These calculated values have been blurred a little, so none is exact

{"formula": "germanium", "case": "pair made of substitutional Si and substitutional Si (Si_Ge–Si_Ge)", "xc": "approximate DFT-HSE06", "E_bind (Si_Ge (q = 0) + Si_Ge (q = 0) → (Si_Ge-Si_Ge) (q = 0), energy cost of separating the pair) [eV]": 0.05}
{"formula": "silicon", "case": "pair made of interstitial H and substitutional Pt (Hᵢ–Pt_Si)", "xc": "approximate DFT-HSE06", "(−1/0) thermodynamic transition level above the valence band edge [eV]": 0.78}
{"formula": "4H-SiC", "sg": "P63mc", "case": "B on Si's site next to interstitial H", "xc": "approximate DFT-HSE06", "E_bind (neutral pair from neutral constituents, energy cost of separating the pair) [eV]": 4.71}
{"formula": "HfZrO4", "sg": "Pc", "case": "Mg on Hf's site next to Sc on Hf's site, an ordered alloy", "xc": "approximate DFT-HSE06", "remark": "the host may rearrange around Mg_Hf–Sc_Hf(0); the host may rearrange around Mg_Hf(+1); a lower state of Mg_Hf(+1) may be missing", "E_bind (Mg_Hf (q = +1) + Sc_Hf (q = -1) → (Mg_Hf-Sc_Hf) (q = 0), energy cost of separating the pair) [eV]": 0.87}